These calculated values have been blurred a little, so none is exact

sapphire (aluminum(III) oxide), Si–vacancy complex (Si_Al–v_Al)
functional: approximate DFT-HSE06
remark: Si_Al–v_Al(-4) may not be converged; Si_Al–v_Al can rearrange into a lower defect
(-4/-2) level relative to the valence band maximum: 8.57 eV